Surrogate-model predictions

Q: What does surrogate HSE06 give for substitutional Sr on the Al sublattice beside Cu at an Al site in α-Al2O3?
A: The binding energy of the pair in charge state +1 is 1.2 eV.

Q: What does ML-predicted HSE06 give for P at a Si site paired with Sb in place of one C atom in 3C-SiC?
A: The complex binding energy for total charge +1 is -0.11 eV.

Q: What does ML-predicted HSE06 give for I on O's site next to N on O's site in monoclinic HfO2 (remark: shallow levels aren't counted)?
A: The ε(0/-2) − E_V is 5.29 eV.

Task: estimate the ML-estimated HSE06 hybrid DFT result for interstitial Cu next to interstitial vanadium (V, which isn't a vacancy) in diamond cubic Si (Fd-3m).
Answer: pair binding energy for neutral defects (energy released on pairing) 0.93 eV